# Learned estimates of DFT results for materials that may not exist (not first-principles results)

RhIn2(BO3)2 (space group P-1)
functional: ML-r²SCAN
phonon free energy at 298 K: 61 meV atom⁻¹

Mo$_2$ZrRb$_3$O$_{31}$ (space group P3m1)
functional: ML-r²SCAN
phonon free energy at 298 K: 21 meV atom⁻¹

Ag$_{17}$Se$_{15}$ (space group Pm$\bar{3}$m)
functional: ML-r²SCAN
phonon free energy at 298 K: -63 meV atom⁻¹

PtF$_4$ (space group P$\bar{1}$)
functional: ML-r2SCAN+U+rVV10
phonon free energy at 298 K: 25 meV atom⁻¹

Cr$_9$Tb$_7$Te$_8$O$_{48}$ (space group P4$_3$2$_1$2)
functional: ML-r2SCAN+U
phonon free energy at 298 K: 46 meV atom⁻¹

Mo$_{15}$VY$_{16}$O$_{48}$ (space group P$\bar{1}$)
functional: ML-r2SCAN+U
phonon free energy at 298 K: 36 meV atom⁻¹

NaGdO2 (space group Pnma)
functional: ML-r²SCAN
phonon free energy at 298 K: 13 meV atom⁻¹

Bi2MnSnS6 (space group R3)
functional: ML-r2SCAN+rVV10
phonon free energy at 298 K: -27 meV atom⁻¹

KCrV2O7 (space group P2/c)
functional: ML-r2SCAN+U
phonon free energy at 298 K: 49 meV atom⁻¹

Bi2HgS4 (space group C2/m)
functional: ML-r2SCAN+rVV10
phonon free energy at 298 K: -40 meV atom⁻¹

CoSb2 (space group P21/c)
functional: ML-r²SCAN
phonon free energy at 298 K: -21 meV atom⁻¹

LaSr$_2$SbO$_6$ (space group P2$_1$/c)
functional: ML-r²SCAN
phonon free energy at 298 K: 18 meV atom⁻¹